Crystal; Space group; Case; Theory; Remark; Result
(110)-oriented InTiCo₂ surface; Fm3̄m; -; ML-RPBE; -; Ead of H using RPBE -0.77 eV
Fe₄CoIn₅O₁₅; P1; -; ML-HSE06; -; predicted energy band gap 3.15 eV
(100)-oriented LaCs₅POF₁₁ surface; P4̄2m; -; ML-r2SCAN; -; surface energy 0.20 J m-2
amorphous B58H29W13 at 1.824 g/cm³; -; -; ML-r2SCAN+rVV10; a learned potential made the glass; Young's modulus 157 GPa
YAsS4; I41/amd; interstitial S; ML-r2SCAN with HSE06 band edges; further charges may be stable; transition level ε(0/−) measured from the VBM 2.13 eV
(041)-oriented NiAu₅Li₂ surface; Pbam; -; ML-r2SCAN; -; work function φ 4.51 eV
cubic RbH(100)/cubic AlAs(110); -; -; ML-r2SCAN+rVV10 with HSE06 band edges; -; valence-band edge of RbH above that of AlAs 0.67 eV
CrAlO₅; P4/nmm; -; ML-r2SCAN+rVV10; -; predicted energy band gap 0.81 eV
AcSi4BiWO13; P-1; -; ML-r2SCAN; -; electron band mass 8.3 m_e
(010)-oriented Mn₃Zr₂Ge₄ surface; P2₁/c; -; ML-r2SCAN; -; surface energy 1.49 J m-2
Ti₃Mg₂Lu₆Ca₆O₂₃; C2/c; -; ML-HSE06; -; predicted energy band gap 4.73 eV
MoNi₃/InAlAs₂(001) Schottky junction; -; -; ML-r2SCAN; -; specific interfacial energy 0.82 J m-2
interface between amorphous Si₀.₉Mg₀.₁O₁.₁₆N₀.₅ and 4H-SiC; -; -; ML-r2SCAN with hybrid band edges; "a learned potential made the glass; this method failed a lab check"; CBO (Si₀.₉Mg₀.₁O₁.₁₆N₀.₅ relative to 4H-SiC) 2.35 eV
cubic Rb₂S(110)/hexagonal WSe₂(0001); -; -; ML-r2SCAN+rVV10 with HSE06 band edges; -; valence-band edge of Rb₂S above that of WSe₂ 0.31 eV
PtSc₄H₄; I4/m; -; ML-r2SCAN; -; unscreened plasma frequency 2.78 eV
Ni₄MgCsH₇; F4̄3m; -; ML-r2SCAN; -; E_f -0.11 eV/atom